All values below are estimates from a machine-learned model of what the named method would give, not calculations or measurements. Some random noise has been added.

Based on ML-estimated HSE06, the neutral complex binding energy for a complex of Bi substituting for O and one Ru atom in an interstitial position at nearest-neighbour separation in CeO2 (Fm-3m) is estimated at about 1.83 eV.
Within ML-estimated HSE06, the total binding energy for the MgAl2V complex in germanium (remark: all defects neutral) comes to about 2.4 eV.
The table lists the ML-estimated HSE06 pair stabilization energy (energy saved by combining two neutral defects into a neutral complex) for one Nb atom in an interstitial position directly beside Co at an interstitial site in germanium as 1.4 eV.
Q: What is the ML-estimated HSE06 neutral-pair binding energy (positive when the pair is more stable than its separate neutral parts) for the nearest-neighbour pair of an interstitial Nb atom and the Ta-on-Si substitution in SiGe, ordered as zinc blende (the real alloy is random)? A: 1.9 eV.
[ML-estimated HSE06] The association energy (energy released on pairing, with all species neutral) for Sr occupying one Ge site immediately neighbouring a single Ga atom replacing Si in SiGe is 1.0 eV.
Method: ML-estimated r2SCAN; property: segregation energy (energy change on moving the dopant from inside the semiconductor to its most stable interface site); structure: interstitial Au where HfN (rock salt) meets Si(111) (remark: an idealized interface); value: about -2.5 eV.
System: HfGa2 on Ge(001) with an extra Na atom between lattice sites at the interface (remark: an idealized interface); functional: ML-estimated r2SCAN; segregation energy per dopant atom: -1.1 eV.
The ML-estimated r2SCAN functional places the interfacial dopant segregation energy for the HfAl3 (D023)/Ge(110) heterointerface hosting a substitutional As atom (remark: an idealized interface) at about -1.4 eV.
With exchange and correlation described by ML-estimated r2SCAN, the separation energy per unit area (after relaxation, impurity kept on the side that minimizes the energy) for rock salt-type BaO(001) coated with Co(0001), with 3.9e14 H atoms per square centimetre at the boundary (remark: not checked against measurements) is 0.88 J/m2.
The ML-estimated r2SCAN functional places the segregation energy (dopant energy at the best interface site minus that inside the semiconductor) for one Mg atom in place of a host Si atom at the interface between Ni3Ge (Cu3Au type) and Si(111) (remark: an idealized interface) at -3.2 eV.
[ML-estimated r2SCAN] The relaxed work of adhesion for NiAl(110) on HfO2(111) (baddeleyite structure) with 5.5e14 Mg atoms per square centimetre where the two meet (remark: not checked against measurements) is 0.8 J/m2.
When an extra Nb atom between lattice sites trapped by a single CV defect in Ge (Fd-3m) is treated with ML-estimated HSE06, the trapping energy (energy released when the neutral cluster binds one more neutral interstitial) is about 4.4 eV.
If you need the segregation energy (best interface site versus semiconductor bulk, negative values favour pile-up) for the Ga_Si substitutional defect at the boundary between Si(001) and a film of TiNi2Ga (remark: an idealized interface), ML-estimated r2SCAN gives -1.02 eV.
Checked the ML-estimated HSE06 pair binding strength (energy by which the neutral pair lies below its separate neutral constituents) for substitutional Au on the Ge site and Bi substituting for Ge side by side in germanium and got about 0.8 eV.
The ML-estimated r2SCAN prediction for the relaxed separation work (lower of the values for leaving the impurity on the film or on the substrate) of the Ag(111)/GeO2(101) (rutile structure) junction incorporating 1/4 ML of H (remark: not checked against measurements) is 0.5 J/m2.
